Machine-learning estimates, not calculations

| Compound | Theory | Work of separation [J/m2] |
|---|---|---|
| I4/mcm Nb5Ge3(211) on C2/m TiO(001) | surrogate r2SCAN+rVV10 | 2.89 |
| Fe(100) [Im-3m]/Co2Al9(001) [P2_1/c] interface | surrogate r2SCAN+rVV10 | 4.21 |